Predictions of a model fitted to DFT for known or invented materials.

Q: What does ML-DFT-r2SCAN give for Hf2VZn (P4/mmm)?
A: The resistivity–mean free path product along the best axis is 26.4 ×10⁻¹⁶ Ω m².

Task: estimate the ML-DFT-r2SCAN result for La5Pt (P63/mcm).
Answer: resistivity–mean free path product along the best axis 17.6 ×10⁻¹⁶ Ω m²